Estimates for ideal, clean interfaces

P63mc ZnS(10-10) [4H polytype] on P6/mmm Li3N(11-20)
functional: ML-estimated r2SCAN+rVV10
work of separation: 1.5 J/m²

ScB₂(0001)/V₃Ge(111)
functional: ML-estimated r2SCAN+rVV10
work of separation: 5.6 J/m²

Pd₂Ge(112̄1)/ZnSnSb₂(110)
functional: ML-estimated r2SCAN+rVV10
remark: this method failed a lab check: work of separation
work of separation: 1.4 J/m²

Ni(111)/Hf₂Si(101)
functional: ML-estimated r2SCAN+rVV10
work of separation: 4 J/m²

Be(0001) in contact with HfSiO₄(101)
functional: ML-estimated r2SCAN+rVV10
remark: this method failed a lab check: a work of adhesion's change between two substrates
work of separation: 1 J/m²

Pnma TiB(001) on Fm-3m Cu(110)
functional: ML-estimated r2SCAN+rVV10
work of separation: 3.7 J/m²

Rh(111)/TiO(001)
functional: ML-estimated r2SCAN+rVV10
work of separation: 3.7 J/m²

PdGa(100)/Co₂Si(001)
functional: ML-estimated r2SCAN+rVV10
work of separation: 3.1 J/m²

YNi₂(110)/Nb₃Te(110)
functional: ML-estimated r2SCAN+rVV10
work of separation: 4.6 J/m²

Ni₃Sn₄(100)/PtGe(001)
functional: ML-estimated r2SCAN+rVV10
work of separation: 2.5 J/m²

Hf(101̄0)/Ca₂Sn(100)
functional: ML-estimated r2SCAN+rVV10
remark: this method failed a lab check: work of separation
work of separation: 2 J/m²

NbSb₂(201̄)/NbP(001)
functional: ML-estimated r2SCAN+rVV10
work of separation: 3 J/m²